{"compound": "Ni2Cu3Zn6MgLa3", "space_group": "Pm, no. 6", "method": "ML-r2SCAN", "reflectance (633 nm) [%]": 62.1}
{"compound": "Rh6Cu2Ta3Y3", "space_group": "P4/mmm, no. 123", "method": "ML-r2SCAN", "reflectance (633 nm) [%]": 50.9}
{"compound": "AuSr2Si2", "space_group": "C2/m, no. 12", "method": "ML-r2SCAN", "reflectance (633 nm) [%]": 39.7}
{"compound": "Os2In", "space_group": "P63/mmc, no. 194", "method": "ML-r2SCAN", "reflectance (633 nm) [%]": 60.3}
{"compound": "AuMg2Ge3", "space_group": "Fmmm, no. 69", "method": "ML-r2SCAN", "reflectance (633 nm) [%]": 52.1}
{"compound": "LaRuZn4", "space_group": "Pmma", "method": "ML-r2SCAN", "reflectance (633 nm) [%]": 55.1}
{"compound": "BaCo4As2", "space_group": "P42/mnm", "method": "ML-r2SCAN", "reflectance (633 nm) [%]": 54.8}
{"compound": "BiCa3Hf4", "space_group": "Pmma, no. 51", "method": "ML-r2SCAN", "reflectance (633 nm) [%]": 50.7}
{"compound": "AlPtSr", "space_group": "P213, no. 198", "method": "ML-r2SCAN", "reflectance (633 nm) [%]": 50.2}
{"compound": "PdNi2Pr6", "space_group": "Immm, no. 71", "method": "ML-r2SCAN", "reflectance (633 nm) [%]": 60.2}
{"compound": "Ba5NbAlZnGa2", "space_group": "P-62m", "method": "ML-r2SCAN", "reflectance (633 nm) [%]": 51.8}
{"compound": "LaCo2PC", "space_group": "Cmcm", "method": "ML-r2SCAN", "reflectance (633 nm) [%]": 50.2}
{"compound": "Zn2Rh5Cr", "space_group": "Cccm, no. 66", "method": "ML-r2SCAN", "reflectance (633 nm) [%]": 70.4}
{"compound": "Cu3Pd2Zr", "space_group": "Cmmm, no. 65", "method": "ML-r2SCAN", "reflectance (633 nm) [%]": 55.2}
{"compound": "GeBa2Ag6", "space_group": "P6/mmm, no. 191", "method": "ML-r2SCAN", "reflectance (633 nm) [%]": 58.0}
{"compound": "Sc2PPt", "space_group": "P4/mmm, no. 123", "method": "ML-r2SCAN", "reflectance (633 nm) [%]": 41.0}